Estimates for ideal, clean interfaces

Q: What does ML-estimated r2SCAN+rVV10 give for orthorhombic RbO (011) with a hexagonal Re (10-10) overlayer (remark: this method failed a lab check: work of separation)?
A: The interface separation energy is 0.65 J/m².

Task: estimate the ML-estimated r2SCAN+rVV10 result for hexagonal SrAgP (0001) with a cubic MgPd (110) overlayer (remark: this method failed a lab check: work of separation).
Answer: interface separation energy 1.39 J/m²

Task: estimate the ML-estimated r2SCAN+rVV10 result for Ag (001) deposited on C40-type VSi₂ (11−21) (remark: this method has passed no lab check, and failed one on pairs that react).
Answer: work of interfacial separation per unit area 2.09 J/m²

Task: estimate the ML-estimated r2SCAN+rVV10 result for orthorhombic RuAs₂ (001) with a hexagonal Ti₂AlC (0001) overlayer (remark: this method failed a lab check: work of separation).
Answer: interface separation energy 4.55 J/m²

Task: estimate the ML-estimated r2SCAN+rVV10 result for P4/mmm FePt(001) on P-421c Pd4Se(100).
Answer: interface separation energy 4.17 J/m²

Q: What does ML-estimated r2SCAN+rVV10 give for Sr (001) deposited on spinel-type MgGa₂O₄ (001) (remark: this method failed a lab check: a work of adhesion's change between two substrates)?
A: The work of interfacial separation per unit area is 1.18 J/m².

Q: What does ML-estimated r2SCAN+rVV10 give for monoclinic Ni₅Ge₃ (110) with a hexagonal Pd₂Si (0001) overlayer?
A: The interface separation energy is 3.23 J/m².

Task: estimate the ML-estimated r2SCAN+rVV10 result for tetragonal Ta₂Si (112) with a cubic YNi₂ (111) overlayer.
Answer: interface separation energy 4.44 J/m²

Task: estimate the ML-estimated r2SCAN+rVV10 result for tetragonal Ba₂Nb₅O₉ (001) with a cubic Sc₃InN (100) overlayer.
Answer: interface separation energy 2.03 J/m²

Task: estimate the ML-estimated r2SCAN+rVV10 result for Fm-3m ScB12(100) on Fd-3m NdPt2(110).
Answer: interface separation energy 3.44 J/m²

Task: estimate the ML-estimated r2SCAN+rVV10 result for tetragonal Nb₅Ge₃ (110) with a tetragonal Pt₂Si (101) overlayer.
Answer: interface separation energy 3.62 J/m²

Q: What does ML-estimated r2SCAN+rVV10 give for hexagonal FeSn (0001) with a cubic HoS (100) overlayer?
A: The interface separation energy is 1.82 J/m².

Q: What does ML-estimated r2SCAN+rVV10 give for cubic HfRu (110) with a cubic SrMg (100) overlayer?
A: The interface separation energy is 2.41 J/m².

Q: What does ML-estimated r2SCAN+rVV10 give for Cmcm NiB(010) on Ibam Ti6Ge5(110)?
A: The interface separation energy is 3.04 J/m².

Q: What does ML-estimated r2SCAN+rVV10 give for orthorhombic Zr₃AlN (001) with a hexagonal NbGe₂ (0001) overlayer?
A: The interface separation energy is 3.2 J/m².

Q: What does ML-estimated r2SCAN+rVV10 give for P4/nmm TaMoN(001) on I4/mcm Pt3Ge(211)?
A: The interface separation energy is 2.35 J/m².